Machine-learning estimates, not calculations

Compound  Functional  Remark  Work of separation [J/m^2]
AgAlTe2(101) [I-42d] deposited on Bi2Te3(0001) [R-3m]  ML-predicted r²SCAN+rVV10  -  0.2
ScB12(110) [Fm-3m] deposited on Au(110) [Fm-3m]  ML-predicted r²SCAN+rVV10  -  3.3
R-3m AgScO2(0001) on P-3m1 HfS2(0001)  ML-predicted r²SCAN+rVV10  -  1
Ta3AlC2(0001) [P6_3/mmc] deposited on Nb3Si2(110) [P4/mbm]  ML-predicted r²SCAN+rVV10  -  4.7
InP(111)B [F-43m] deposited on CdBr2(0001) [P6_3mc] [4H polytype]  ML-predicted r²SCAN+rVV10  -  0.2
TiW(111) [Fd-3m] [bcc (111)] deposited on InGaZnO4(11-20) [R3m]  ML-predicted r²SCAN+rVV10  this method failed a lab check: work of separation  3.8
Tc(0001) [P6_3/mmc] deposited on LiF(100) [Fm-3m]  ML-predicted r²SCAN+rVV10  this method failed a lab check: work of separation  0.5
P63/mmc Zr(0001) on Pnma GdScO3(001)  ML-predicted r²SCAN+rVV10  this method failed a lab check: work of separation  2.5